LuSMnO4 in Imma, No. 74 by ML-r2SCAN+U => distance to the next conduction band of its spin 0.2 eV
LaMn2AsN in Cmcm, No. 63 by ML-r2SCAN => elastic constant (C13) 56 GPa
Pd8Pt2Nd in C2/m by ML-r2SCAN => colour CIELAB (L*) 83
KO2 in Pnnm, No. 58 by ML-r2SCAN and HSE06 => total infrared intensity 399 km/mol
SrCo2(AsO4)2 in R-3, No. 148 by ML-r2SCAN+U => Debye temperature of the mean phonon frequency 708 K
Ra2Mg16In in R3m, No. 160, neutral Mg vacancy, at the Mg-rich extreme by ML-r2SCAN => change of net moment 0.0 μB
Nb3RuP6O24 in R3, No. 146 by ML-r2SCAN => Debye temperature of the mean phonon frequency 957 K
Ca3V2O3S4 in P63, No. 173 by ML-r2SCAN => widest phonon gap 271 cm-1
YTaF6 in P312 by ML-r2SCAN => net magnetic moment 0.00 μB per atom
Ca2Bi3Pb2AuSe3 in P1, No. 1 by ML-r2SCAN shifted to the HSE06 gap + spin-orbit coupling => onset of direct absorption at 10 per μm 1.1 eV
Rb2Cu2TiO4 in P42/mcm, at 300 K by ML-r2SCAN => median lifetime (heat carriers) 5 ps
KSnP in P4/nmm, No. 129 by ML-r2SCAN => hydrostatic bulk modulus 23 GPa
ZnIrCl6 in C2 by ML-r2SCAN+rVV10 => formation energy with spin-orbit coupling -1.0 eV/atom
CsUH2Br8 in P-1, No. 2 by ML-r2SCAN+rVV10 => Debye temperature of the mean phonon frequency 419 K
C14H10ClGeMo2 in Cc, No. 9 by ML-r2SCAN+rVV10 shifted to the HSE06 gap => Abbe number 11
(SbH4)2MgF4 in P21/c, No. 14 by ML-r2SCAN+rVV10 => transverse sound speed 1.8 km/s